Properties predicted by machine learning for real and hypothetical materials (not calculations).

| formula | space group | case | functional | remark | ionization energy [eV] |
|---|---|---|---|---|---|
| As$_2$In$_3$LiTe$_2$ | P$\bar{4}$m2, #115 | (001) facet | ML-r²SCAN+rVV10 | - | 4.5 |
| SrHgSe2 | Pca21 | (010) surface | ML-r²SCAN+rVV10 | - | 6.0 |
| LaNaTe$_2$ | Fd$\bar{3}$m, #227 | (100) facet | ML-r²SCAN+rVV10 | - | 5.0 |
| BaLa3In3HgAu6O14 | P-1 | (110) surface | ML-GGA-PBEsol | - | 4.9 |
| O$_5$Si$_2$Sr | Pmmn, #59 | (101) facet | ML-r²SCAN | - | 6.1 |
| SbSe$_3$Tl$_2$ | C2/m, #12 | (110) facet | ML-r²SCAN+D4 | - | 4.5 |
| Al$_2$Be$_2$MnNiO$_8$ | P2$_1$/c, #14 | (112) facet | ML-r²SCAN+U | - | 6.6 |
| In$_2$O$_7$Sr$_4$ | P2$_1$/c, #14 | (100) facet | ML-r²SCAN | - | 4.6 |
| Ba$_3$MnO$_4$ | Pmn2$_1$, #31 | (110) facet | ML-r²SCAN | - | 1.9 |
| I$_4$Rb$_6$S | R$\bar{3}$c, #167 | (11$\bar{2}$0) facet | ML-r²SCAN+rVV10 | - | 3.7 |
| AlBi3Te6 | P21/m | (10-1) surface | ML-r²SCAN+rVV10 | - | 4.7 |
| BrHgSeTe | P2$_1$/c, #14 | (001) facet | ML-r²SCAN+rVV10 | - | 6.1 |
| ordered BaTe$_{0.75}$S$_{0.25}$ | P4/mnc, #128 | (101) facet | ML-r²SCAN+rVV10 | - | 4.4 |
| La$_2$LiRbSe$_4$ | Cmcm, #63 | (110) facet | ML-r²SCAN+rVV10 | - | 4.8 |
| AgP$_3$Rb$_2$S$_{12}$Zn$_3$ | Cm, #8 | (001) facet | ML-r²SCAN | - | 4.9 |
| F$_4$LiY | Pnma, #62 | (100) facet | ML-r²SCAN | - | 8.8 |
| ErAgS2 | P-421m | (001) surface | ML-r²SCAN | 4f levels left out | 5.5 |
| Al$_4$B$_8$FeH$_{12}$ | P$\bar{1}$, #2 | (01$\bar{1}$) facet | ML-r²SCAN+rVV10 | - | 4.6 |
| As$_3$HO$_8$ | P2$_1$/m, #11 | (10$\bar{1}$) facet | ML-r²SCAN+rVV10 | - | 8.5 |
| GaRbSe$_2$ | R$\bar{3}$m, #166 | (10$\bar{1}$4) facet | ML-r²SCAN+rVV10 | - | 4.6 |
| RbAgF2 | P3m1 | (11-20) surface | ML-r²SCAN | - | 5.1 |
| AlFeLa$_3$S$_7$ | P6$_3$, #173 | (11$\bar{2}$0) facet | ML-r²SCAN+rVV10 | - | 3.5 |
| Ge$_2$Li$_2$O$_5$ | Imm2, #44 | (010) facet | ML-r²SCAN | - | 6.1 |
| Mo$_2$O$_6$Sr | C2/m, #12 | (31$\bar{1}$) facet | ML-r²SCAN | - | 4.8 |